Crystal & Space group & Functional & Result \\
\hline
cubic NdCu4Si2 & Fm-3m & ML-r2SCAN meta-GGA & reflectivity for light of wavelength 633 nm 49.0 % \\
Al(111)/ScPO4(100) stack & - & ML-r2SCAN+rVV10 & interfacial spacing d 2.11 angstrom \\
tetragonal Hf2AuZn2 & P4/mbm & ML-r2SCAN meta-GGA & imaginary part of the interband dielectric function at 3 eV 12.6 \\
tetragonal LaTaO4 & I4_1/a & ML-r2SCAN meta-GGA & ionic dielectric constant 13.5 \\
rhombohedral BWN3 & R3c & ML-r2SCAN meta-GGA & first-order pressure coefficient of the electronic gap 2 meV/GPa \\
orthorhombic Gd3MnB7 & Cmcm & ML-r2SCAN meta-GGA & product of resistivity and electron mean free path along the most favourable axis 28.9 ×10⁻¹⁶ Ω m² \\
monoclinic SrBi2Ga2O7 & C2 & ML-r2SCAN meta-GGA & maximum piezoelectric coupling k² for the thickness mode 3.02 % \\
orthorhombic YGaTiO5 & Pbam & ML-r2SCAN meta-GGA & E_b (electron polaron) 245 meV \\